Rough figures, taken from calculations and perturbed at random

Within approximate HSE, a magnesium–magnesium defect pair (Mg_{Sc}–Mg_{Sc}) in C-type scandium oxide is found to have a (−2/0) charge transition level above the VBM of 1.26 eV.
Within approximate HSE, a magnesium–vacancy defect pair (Mg_{Al}–Va_{Al}) in sapphire (alumina) (remark: Mg_Al–v_Al can rearrange into a lower defect) is found to have a (−3/−2) charge transition level above the VBM of 1.78 eV.
A phosphorus–phosphorus defect pair (P_{Si}–P_{Si}) in 4H-silicon carbide was studied in approximate HSE, where its (0/+1) charge transition level above the VBM equals 3.06 eV.
A beryllium–gallium defect pair (Be_{Ga}–Ga_{Sb}) in gallium antimonide was studied in approximate HSE, where its (−3/−1) charge transition level above the VBM equals 0.34 eV.
A nitrogen–hydrogen defect pair (N_{O}–H_{i}) in rhombohedral lanthanum aluminate was studied in approximate HSE (remark: the host may rearrange around N_O–H_i(+2)), where its (+2/+4) charge transition level above the VBM equals 0.27 eV.
A sulfur–sulfur defect pair (S_{N}–S_{N}) in aluminum nitride was studied in approximate HSE, where its (+1/+2) charge transition level above the VBM equals 4.88 eV.
Within approximate HSE, a beryllium–sulfur defect pair (Be_{Ga}–S_{O}) in monoclinic gallium oxide is found to have a (+1/+3) charge transition level above the VBM of 1.51 eV.
Within approximate HSE, a phosphorus–vacancy defect pair (P_{Ge}–Va_{Ge}) in zinc-blende SiGe (ordered alloy structure) (remark: P_Ge–v_Ge(0) can rearrange into a lower defect; P_Ge–v_Ge(-1) can rearrange into a lower defect; the host may rearrange around P_Ge–v_Ge(-1); P_Ge–v_Ge can rearrange into a lower defect) is found to have a (−1/0) charge transition level above the VBM of -0.18 eV.